These calculated values have been blurred a little, so none is exact.

Using approximate HSE06, we find that the complex binding energy for (Zn_Ga–v_Ga)⁻² from Zn_Ga⁻¹ + v_Ga⁻¹ (positive if bound) for a nearest-neighbor v_Ga–Zn_Ga pair in CuAu-I ordered InGaAs2 (long-range-ordered alloy) (remark: Zn_Ga–v_Ga(-2) is lower with its parts further apart; the host may rearrange around Zn_Ga–v_Ga(-2); Zn_Ga–v_Ga can rearrange into a lower defect; v_Ga can rearrange into a lower defect) is 0.0 eV.
The conduction band offset E_c(Ge) − E_c(Si0.25Ge0.75) that approximate r2SCAN assigns to the interface of Ge on Si0.25Ge0.75(001) (remark: the alloy is an ordered stand-in) is about 0.01 eV.
Property: E(Ge site, 2nd Si0.5Ge0.5 atomic layer) − E(main interface site); system: the Si0.5Ge0.5/Si(001) heterostructure with an interfacial Ge or Si atom replaced by Se (impurity sheet density 1.69×10¹⁴ cm⁻²) (remark: the alloy is an ordered stand-in); approximate r2SCAN value: -0.04 eV.
Within the approximate PBE0 approximation, the complex binding energy for (v_N–v_Si)⁻³ from v_N⁻¹ + v_Si⁻² (positive if bound) for a nearest-neighbor v_Si–v_N pair in sinoite (disilicon dinitride oxide) (remark: v_N–v_Si(-3) can rearrange into a lower defect; v_N–v_Si(-3) may not be converged; v_N–v_Si can rearrange into a lower defect; v_N can rearrange into a lower defect; the host may rearrange around v_Si(-2); v_Si can rearrange into a lower defect) takes the value 5.1 eV.
In the approximate r2SCAN description of vacancy-mediated Zn diffusion on the Al sublattice in fcc aluminum (Fm-3m, no. 225), the activation energy of the diffusion coefficient is 1.4 eV.
For F on O's site next to interstitial H in wurtzite BeO (P63mc), the metastable (+2/+1) level's depth below the conduction band minimum expected from approximate HSE06 is 4.45 eV.
With the approximate r2SCAN+rVV10 with HSE06 band edges functional, the valence band offset E_v(MoS2) − E_v(Mo0.25W0.75Se2) for a bilayer with W0.75Mo0.25Se2 on top of MoS2 (remark: this method failed a lab check: barrier for holes) works out to about -1.34 eV.
What does approximate HSE06 give for the ΔE_seg (Si0.5Ge0.5 bulk → interface) of Zn in place of Ge or Si at the interface of Si0.5Ge0.5 on Si(110) (1.19×10¹⁴ per cm²) (remark: the alloy is an ordered stand-in)? about 0.06 eV.
Our approximate r2SCAN (VASP, on a learned potential's structure, cutoff ev: 450, mesh ang: 32) estimate of the E_seg per defect for the oxygen-decorated Σ5(210) grain boundary of copper (solute in interstice 2, 2-fold supercell) is -1.20 eV.
Evaluating the valence band offset E_v(Mo0.75W0.25S2) − E_v(MoTeS) for a bilayer with MoTeS on top of W0.25Mo0.75S2 (remark: this method failed a lab check: barrier for holes) with approximate r2SCAN+rVV10 with HSE06 band edges gives 0.25 eV.
Result for the Ga0.8125In0.1875Sb/In0.9375Ga0.0625As0.9375Sb0.0625 interface (substrate: GaSb(001)), approximate HSE06+SOC level, conduction band offset E_c(In0.9375Ga0.0625As0.9375Sb0.0625) − E_c(In0.1875Ga0.8125Sb): -0.7 eV.
